Surrogate-model predictions

{"formula": "hexagonal WN (0001) on top of monoclinic SnNb2O6 (100)", "xc": "ML-estimated r²SCAN+rVV10", "remark": "this method failed a lab check: work of separation", "separation work [J/m2]": 1.49}
{"formula": "P63/mmc Ti2AlN(10-10) on I41/amd ScPO4(110)", "xc": "ML-estimated r²SCAN+rVV10", "remark": "this method failed a lab check: work of separation", "separation work [J/m2]": 0.88}
{"formula": "orthorhombic SrNbO3 (101) on top of orthorhombic OsP2 (101)", "xc": "ML-estimated r²SCAN+rVV10", "remark": "this method failed a lab check: work of separation", "separation work [J/m2]": 2.26}
{"formula": "P42/nmc HfO2(001) on R-3 ZnTiO3(0001)", "xc": "ML-estimated r²SCAN+rVV10", "separation work [J/m2]": 0.9}
{"formula": "cubic VH2 (111) on top of hexagonal ThIr5 (10-10)", "xc": "ML-estimated r²SCAN+rVV10", "separation work [J/m2]": 3.13}
{"formula": "hexagonal Lu (0001) on top of hexagonal Tl (0001)", "xc": "ML-estimated r²SCAN+rVV10", "separation work [J/m2]": 2.19}
{"formula": "hexagonal TaS2 (0001) on top of triclinic Nb2Se9 (001)", "xc": "ML-estimated r²SCAN+rVV10", "remark": "this method failed a lab check: work of separation", "separation work [J/m2]": 0.19}
{"formula": "Fm-3m LaSe(100) on F-43m CdTe(100)", "xc": "ML-estimated r²SCAN+rVV10", "remark": "this method failed a lab check: work of separation", "separation work [J/m2]": 0.87}